{"formula": "SrPbSe2", "sg": "P4/mmm", "xc": "ML-r2SCAN meta-GGA", "E_g (r2SCAN, no SOC) [eV]": 1.06}
{"formula": "SnBr2", "sg": "P63mc", "xc": "ML-r2SCAN meta-GGA", "E_g (r2SCAN, no SOC) [eV]": 2.33}
{"formula": "Cs8As4Cl15F5", "sg": "I4mm", "xc": "ML-r2SCAN meta-GGA", "E_g (r2SCAN, no SOC) [eV]": 2.97}
{"formula": "Ca3MgI6Cl2", "sg": "C2/m", "xc": "ML-r2SCAN meta-GGA", "E_g (r2SCAN, no SOC) [eV]": 4.10}
{"formula": "NaSrScCl6", "sg": "P-31c", "xc": "ML-r2SCAN meta-GGA", "E_g (r2SCAN, no SOC) [eV]": 4.46}
{"formula": "C14H8I2O6U", "sg": "P-1", "xc": "ML-r2SCAN meta-GGA", "E_g (r2SCAN, no SOC) [eV]": 1.79}
{"formula": "Cs2CeI4Br2", "sg": "C2/m", "xc": "ML-r2SCAN meta-GGA", "E_g (r2SCAN, no SOC) [eV]": 0.95}
{"formula": "C8H16Ba2O14", "sg": "P-1", "xc": "ML-r2SCAN meta-GGA", "E_g (r2SCAN, no SOC) [eV]": 5.09}
{"formula": "defect chalcopyrite HgAl2Te4", "xc": "ML-r2SCAN meta-GGA", "E_g (r2SCAN, no SOC) [eV]": 1.60}
{"formula": "Sr2As2Te5", "sg": "P2_1", "xc": "ML-r2SCAN meta-GGA", "E_g (r2SCAN, no SOC) [eV]": 0.51}
{"formula": "Sr2AcF7", "sg": "R3m", "xc": "ML-r2SCAN meta-GGA", "E_g (r2SCAN, no SOC) [eV]": 7.16}
{"formula": "SrLa2O4", "sg": "Fd-3m", "xc": "ML-r2SCAN meta-GGA", "E_g (r2SCAN, no SOC) [eV]": 4.20}
{"formula": "Sr3Ga4Ag4TeS10", "sg": "C2", "xc": "ML-r2SCAN meta-GGA", "E_g (r2SCAN, no SOC) [eV]": 1.67}
{"formula": "Cs2Na2ThO4", "sg": "C2/m", "xc": "ML-r2SCAN meta-GGA", "E_g (r2SCAN, no SOC) [eV]": 2.67}
{"formula": "Y2Zr2O5Se2", "sg": "I4/mmm", "xc": "ML-r2SCAN meta-GGA", "E_g (r2SCAN, no SOC) [eV]": 2.16}
{"formula": "Cs2Ca3ZrSnTe6O", "sg": "P-1", "xc": "ML-r2SCAN meta-GGA", "E_g (r2SCAN, no SOC) [eV]": 1.04}
{"formula": "Se5Br2O18", "sg": "C2/c", "xc": "ML-r2SCAN meta-GGA", "E_g (r2SCAN, no SOC) [eV]": 2.89}
{"formula": "C8H15F6N2P", "sg": "P2_1/m", "xc": "ML-r2SCAN meta-GGA", "E_g (r2SCAN, no SOC) [eV]": 5.31}
{"formula": "LiInCTe3", "sg": "P21/m", "xc": "ML-r2SCAN meta-GGA", "E_g (r2SCAN, no SOC) [eV]": 0.42}
{"formula": "Na8PdO6", "sg": "R-3", "xc": "ML-r2SCAN meta-GGA", "E_g (r2SCAN, no SOC) [eV]": 1.71}
{"formula": "Ba3Be9P10", "sg": "P1", "xc": "ML-r2SCAN meta-GGA", "E_g (r2SCAN, no SOC) [eV]": 0.52}
{"formula": "B2O3", "sg": "Ia-3", "xc": "ML-r2SCAN meta-GGA", "E_g (r2SCAN, no SOC) [eV]": 7.09}
{"formula": "Sr2SiSe4", "sg": "P2_1/c", "xc": "ML-r2SCAN meta-GGA", "E_g (r2SCAN, no SOC) [eV]": 2.77}
{"formula": "Mg3Sn2As3P5", "sg": "C2", "xc": "ML-r2SCAN meta-GGA", "E_g (r2SCAN, no SOC) [eV]": 1.20}
{"formula": "N16H16BLiO20", "sg": "I-4", "xc": "ML-r2SCAN meta-GGA", "E_g (r2SCAN, no SOC) [eV]": 2.49}
{"formula": "K4(H3PO4)(HSO4)2(SO4)", "sg": "P1", "xc": "ML-r2SCAN meta-GGA", "E_g (r2SCAN, no SOC) [eV]": 6.11}
{"formula": "C10H6Cl6HgN2", "sg": "P-4b2", "xc": "ML-r2SCAN meta-GGA", "E_g (r2SCAN, no SOC) [eV]": 3.31}
{"formula": "BaCuTaSe4", "sg": "P21/m", "xc": "ML-r2SCAN meta-GGA", "E_g (r2SCAN, no SOC) [eV]": 1.59}
{"formula": "Ge24H20N6O2", "sg": "P-1", "xc": "ML-r2SCAN meta-GGA", "E_g (r2SCAN, no SOC) [eV]": 0.96}
{"formula": "La3P2Br3", "sg": "R3", "xc": "ML-r2SCAN meta-GGA", "E_g (r2SCAN, no SOC) [eV]": 1.63}
{"formula": "Lu2SnBr2", "sg": "R-3m", "xc": "ML-r2SCAN meta-GGA", "E_g (r2SCAN, no SOC) [eV]": 0.18}
{"formula": "C16H17NO5", "sg": "P-1", "xc": "ML-r2SCAN meta-GGA", "E_g (r2SCAN, no SOC) [eV]": 2.57}